Machine-learning estimates, not calculations

Formula  Functional  Remark  Interfacial work of separation [J/m^2]
Ag(111) on BaO-ended BaTiO3(001) (cubic perovskite structure)  surrogate r²SCAN+rVV10  this method failed a lab check: a work of adhesion's change between two substrates  0.61
BiOCl(001) [P4/nmm] grown on Cu2CdSnS4(001) [I-42m]  surrogate r²SCAN+rVV10  -  0.38